# A fitted model's guesses (not first-principles results)

With ML-r2SCAN with HSE06's shift, we obtain for a-La0.42Al0.37Ti0.11Hf0.1O1.6 (remark: a learned potential made the glass; this method failed a lab check) an estimated Tauc band gap of 4.80 eV. Calculations on a-Se0.63Sn0.28Te0.09 with ML-r2SCAN with HSE06's shift (remark: a learned potential made the glass; this method failed a lab check) yield an estimated Tauc band gap of 1.00 eV. With ML-r2SCAN with HSE06's shift, we obtain for a-Hf0.52Si0.36Al0.12O1.66N0.18 (remark: a learned potential made the glass; this method failed a lab check) an estimated Tauc band gap of 4.93 eV. With ML-r2SCAN with HSE06's shift, we obtain for a-Ge0.48Se0.36As0.16 (remark: a learned potential made the glass; this method failed a lab check) an estimated Tauc band gap of 0.66 eV. With ML-r2SCAN with HSE06's shift, we obtain for amorphous Al46Mg31Zr23 oxide (remark: a learned potential made the glass; this method failed a lab check) an estimated Tauc band gap of 5.53 eV. With ML-r2SCAN with HSE06's shift, we obtain for amorphous Si7Te67S26 (remark: a learned potential made the glass; this method failed a lab check) an estimated Tauc band gap of 0.62 eV. Calculations on amorphous As46W26Se28 with ML-r2SCAN with HSE06's shift (remark: a learned potential made the glass; this method failed a lab check) yield an estimated Tauc band gap of 1.59 eV. Calculations on a-Ge0.45Ta0.38La0.09Y0.08O2.1 with ML-r2SCAN with HSE06's shift (remark: a learned potential made the glass; this method failed a lab check) yield an estimated Tauc band gap of 5.04 eV. Calculations on a-Ta0.64Si0.2Al0.16O2.24 with ML-r2SCAN with HSE06's shift (remark: a learned potential made the glass; this method failed a lab check) yield an estimated Tauc band gap of 4.87 eV. With ML-r2SCAN with HSE06's shift, we obtain for amorphous Si41N36P23 oxide (remark: a learned potential made the glass; this method failed a lab check) an estimated Tauc band gap of 4.82 eV. Calculations on amorphous Te43Ba40Si9La8 oxide with ML-r2SCAN with HSE06's shift (remark: a learned potential made the glass; this method failed a lab check) yield an estimated Tauc band gap of 3.87 eV. With ML-r2SCAN with HSE06's shift, we obtain for a-Zr0.74Ta0.16Nb0.06Si0.04O2.11 (remark: a learned potential made the glass; this method failed a lab check) an estimated Tauc band gap of 4.71 eV.